- ordered Mg$_{0.5}$Cd$_{0.5}$S in No. 33: ML-HSE high-frequency relative permittivity 4.4
- KPb$_{2}$Br$_{5}$ in No. 140: ML-HSE high-frequency relative permittivity 4.5
- Be2Hf7O16 in Fm-3m: ML-HSE high-frequency relative permittivity 4.2
- AlVO$_{4}$ in No. 121: ML-r²SCAN ion-clamped dielectric constant (r²SCAN) 2.9
- Mg$_{3}$SiTe$_{2}$O$_{9}$ in No. 82: ML-HSE high-frequency relative permittivity 3.2
- Co3Fe4(SbO4)6 in P-1: ML-HSE high-frequency relative permittivity 4.5
- NaBa3NbO6 in R-3c: ML-r²SCAN ion-clamped dielectric constant (r²SCAN) 4.0
- CaBiCoO5 in P21/c: ML-r2SCAN+U and HSE06 high-frequency relative permittivity 4.3
- RbVO$_{3}$ in No. 160: ML-r²SCAN ion-clamped dielectric constant (r²SCAN) 3.7
- Sc$_{2}$Sn$_{5}$O$_{8}$ in No. 123: ML-r2SCANh high-frequency relative permittivity 5.7
- PbGaF7 in Imma: ML-r²SCAN ion-clamped dielectric constant (r²SCAN) 2.4
- Cu$_{2}$FeAlO$_{5}$ in No. 1: ML-r2SCAN+U and HSE06 high-frequency relative permittivity 4.7
- Zn5Cd2Se5S2 in C2/m: ML-r²SCAN ion-clamped dielectric constant (r²SCAN) 6.2
- Mg$_{3}$N$_{2}$ in No. 60: ML-r²SCAN ion-clamped dielectric constant (r²SCAN) 5.2
- Sc5Ti3GaO15 in Imm2: ML-HSE high-frequency relative permittivity 4.3
- Ga4Sb3As in I-42m: ML-r2SCAN and r2SCAN+rVV10 high-frequency relative permittivity 14
- AgCrS$_{2}$ in No. 15: ML-r²SCAN ion-clamped dielectric constant (r²SCAN) 10
- CdHfBr$_{6}$ in No. 148: ML-PBE0 high-frequency relative permittivity 3.9
- Na$_{2}$CoGe$_{4}$O$_{10}$ in No. 2: ML-HSE high-frequency relative permittivity 3.0
- MoZnF$_{4}$ in No. 15: ML-HSE high-frequency relative permittivity 2.7
- Mg$_{2}$Al$_{2}$O$_{5}$ in No. 10: ML-r2SCAN and HSE06 high-frequency relative permittivity 2.8
- MgCd$_{2}$P$_{2}$ in No. 164: ML-HSE high-frequency relative permittivity 11
- Mg$_{4}$Ga$_{11}$Ge$_{4}$BN$_{20}$ in No. 1: ML-r²SCAN high-frequency relative permittivity 5.1
- Ca4P2Se in I-42d: ML-HSE high-frequency relative permittivity 6.8
- TaO$_{2}$F in No. 46: ML-r²SCAN high-frequency relative permittivity 4.0
- AgAlTeSe in No. 24: ML-r²SCAN ion-clamped dielectric constant (r²SCAN) 6.9
- CuSbTe2 in P3m1: ML-r2SCAN and r2SCAN+rVV10 high-frequency relative permittivity 29
- Ca4UON4 in I4/m: ML-r2SCANh high-frequency relative permittivity 5.5
- Ca$_{3}$As$_{4}$P$_{2}$O$_{14}$ in No. 14: ML-r2SCAN and r2SCAN+rVV10 high-frequency relative permittivity 3.1
- GaS in No. 194: ML-r2SCAN and r2SCAN+rVV10 high-frequency relative permittivity 6.0
- CaCeMo$_{2}$O$_{8}$ in No. 82: ML-r2SCAN+U and HSE06 high-frequency relative permittivity 4.5
- Rb$_{2}$ZnSnSe$_{4}$ in No. 121: ML-HSE high-frequency relative permittivity 4.9